compound	functional	remark	electron barrier from the first layer into the second [eV]
junction between magnesium sulfide and AlPSb (Sb fraction 0.25) on a (001) In0.125Ga0.875As substrate	ML-HSE06 with spin–orbit coupling	this method failed a lab check	-0.49
junction between InAlSb (In fraction 0.8125) and indium antimonide on a (110) CdTe substrate	ML-HSE06 with spin–orbit coupling	this method failed a lab check	-0.15
In0.0625Al0.9375As/In0.125Al0.875As on AlAs0.8125P0.1875(001)	ML-HSE06 with spin–orbit coupling	this method failed a lab check	0.00
junction between SiGe (Ge fraction 0.53125) and Si0.6875Ge0.25Sn0.0625 on a (001) Si0.1875Ge0.8125 substrate	ML-HSE06 with spin–orbit coupling	this method failed a lab check	-0.12